Estimated by a model fitted to DFT

Cr migration by the interstitial mechanism in CaF2 (Fm-3m) (fluorite-type, charge +2) was studied in estimated r2SCAN, where its energy barrier for diffusion (excluding formation) equals 1.72 eV.
The Ca_Ga substitutional defect immediately neighbouring a single Si atom replacing As in ZB GaAs was studied in ML-HSE06, where its binding energy of the -1 complex equals -0.04 eV.
A Ti_Mg substitution beside an In_Mg substitution in periclase (MgO) was studied in estimated HSE06, where its binding energy (positive if they attract) (In_Mg(0) + Ti_Mg(0) + e⁻ → In_Mg–Ti_Mg(-1)) equals 0.32 eV.
Within ML-predicted HSE06, the Co interstitial as a nearest neighbour of the Cl_i defect in bixbyite In2O3 is found to have a binding energy for Cl_i(+1) + Co_i(+1) → Cl_i–Co_i(+2) of -0.12 eV.
Within ML-HSE06, the complex formed by substitutional zirconium on the silicon site and substitutional vanadium on the silicon site in 4H-silicon carbide is found to have an association energy for p-type limit, E_F = E_v (isolated defects minus complex) of 0.3 eV.
Substitutional Zn on the B site paired with the N monovacancy at nearest-neighbour distance in hexagonal BN was studied in surrogate HSE06 (remark: shallow levels aren't counted), where its transition level below conduction band (0/-1) equals 1.21 eV.
Within ML-HSE06, the Ta_Si-V_N pair in Si2N2O (Cmc21) is found to have an energy lowering upon pairing, Ta_Si(+1) + v_N(0) → Ta_Si–v_N(+1) of 1.5 eV.
Within ML-HSE06, a single N atom replacing O paired with a single Zn atom replacing Zr at nearest-neighbour distance in HfZrO4 (Pc) (an ordered alloy) (remark: shallow levels aren't counted) is found to have a ε(-1/-3) referenced to the valence band edge of 2.54 eV.
Within surrogate HSE06, a complex of S at an O site and a Te_O substitution in B4 ZnO (remark: shallow levels aren't counted) is found to have a ε(+1/0) referenced to the valence band edge of 0.75 eV.
Within ML-HSE06, migration of interstitial Hf in TiO2 (I41/amd) (anatase, charge +2) is found to have a long-range migration barrier of 1.69 eV.
Interstitial tantalum diffusion in Al2O3 (R-3c) (corundum, charge +3) was studied in estimated HSE06, where its long-range migration barrier equals 3.48 eV.
Within ML-HSE06, a nearest-neighbor pair of the oxygen vacancy and tin in place of one zinc atom in InGaZnO4 (P2/m) (an ordered alloy) is found to have a binding energy (positive if they attract) (Fermi level at the conduction band's bottom) of 1.07 eV.
Interstitial F directly beside an interstitial C atom in diamond was studied in estimated HSE06 (remark: shallow levels aren't counted), where its ε(0/-1) referenced to the valence band edge equals 2.34 eV.
Substitutional S on the Ge site immediately neighbouring Be at a site normally held by Si in zinc-blende SiGe (an ordered alloy) was studied in surrogate HSE06, where its association energy for Be_Si(-2) + S_Ge(+2) → Be_Si–S_Ge(0) equals 1.91 eV.
Within ML-estimated r2SCAN, In_int with charge +3 in bulk 2H-WS2 is found to have an activation energy for migration of 1.3 eV.
Within ML-estimated r2SCAN, Fe_int carrying total charge +2 in tetragonal ZrO2 is found to have a hopping barrier for long-range diffusion of 2.24 eV.
As on Ge's site next to interstitial Cl in rutile GeO2 was studied in ML-predicted HSE06, where its pair binding energy at total charge +2 equals -0.27 eV.
Within surrogate HSE06, Hf in place of one Sc atom next to N substituting for O in bixbyite Sc2O3 is found to have a reaction energy gain for Hf_Sc(-1) + N_O(-1) → Hf_Sc–N_O(-2) of 0.1 eV.
A nearest-neighbor pair of Ge on the Ga site and Ag substituting for Ga in wurtzite GaN was studied in estimated HSE06, where its neutral binding energy equals 2.91 eV.
Li on Si's site next to interstitial Li in alpha-quartz SiO2 (P3221) was studied in estimated HSE06 (remark: shallow levels aren't counted), where its thermodynamic +2/+1 level above the valence band equals 0.35 eV.
S in interstitial configuration, q = 0 in HfO2 (Pca21) (polar orthorhombic) was studied in estimated r2SCAN, where its hopping barrier for long-range diffusion equals 0.92 eV.
Within estimated r2SCAN, Br migration by the interstitial mechanism in Y3Al5O12 (Ia-3d) (garnet, charge -1) is found to have a migration barrier of 1.09 eV.
Within ML-predicted HSE06, a complex of interstitial Mn and interstitial vanadium in c-Si is found to have a binding energy Eb for Mn_i× + vanadium_i• → (Mn_i–vanadium_i)• (positive = bound) of 1.11 eV.
A complex of sulfur substituting for oxygen and interstitial copper in beta-Ga2O3 (C2/m) was studied in estimated HSE06, where its binding energy for S_O(+2) + Cu_i(+2) → S_O–Cu_i(+4) equals -0.83 eV.
Within ML-predicted HSE06, the Cu_Y-Mg_Y pair in C-type Y2O3 (remark: shallow levels aren't counted) is found to have a charge transition level (0/-1) below the conduction band minimum of 4.33 eV.
Fe on Si's site next to Si on N's site in β-Si3N4 was studied in ML-predicted HSE06, where its energy released by the reaction Fe_Si(-2) + Si_N(-1) → Fe_Si–Si_N(-3) equals -0.06 eV.
Within estimated HSE06, Li on Mo's site next to Nb on Mo's site in bulk 2H-MoS2 (remark: shallow levels aren't counted) is found to have a transition level above valence band (0/-1) of 0.2 eV.
The +2 state of Hf(i) in zinc-blende GaSb was studied in ML-predicted r2SCAN, where its kinetic barrier to long-range diffusion equals 1.45 eV.
A single I atom replacing O and interstitial H on neighbouring sites in wurtzite BeO (P63mc) was studied in surrogate HSE06, where its binding energy (positive if they attract) (between neutral defects) equals 5.08 eV.
Within ML-estimated HSE06, Mn substituting for Al as a nearest neighbour of a single Y atom replacing Al in wurtzite AlN is found to have a binding energy with pair and constituents neutral of 0.21 eV.
Within ML-predicted HSE06, the nearest-neighbour configuration of B on the Ga sublattice and the Cu_i defect in zinc-blende GaP is found to have a binding energy (positive if they attract) (B_Ga(0) + Cu_i(+1) → B_Ga–Cu_i(+1)) of 0.24 eV.
F on O's site next to interstitial Cu in rutile SnO2 was studied in surrogate HSE06, where its Fermi-level-dependent binding energy at the valence band's top equals -0.91 eV.